Output of a DFT surrogate (not first-principles results).

Ba3Cu2Ge4 (C2/m) by ML-DFT-r2SCAN -> longitudinal sound velocity v$_L$ 3.99 km s⁻¹
orthorhombic HfNbSi$_5$Ge$_2$ (No. 65) by ML-DFT-r2SCAN -> longitudinal sound velocity v$_L$ 6.54 km s⁻¹